Estimates from a network trained on simulations for materials that may not exist (not calculations):

tetragonal SrMgZn3 (space group P4_2/mmc, No. 131) was studied in ML-r2SCAN, where its B_0 equals 44.8 GPa.

orthorhombic LaRhNi (space group Imma, No. 74) was studied in ML-r2SCAN, where its B_0 equals 128 GPa.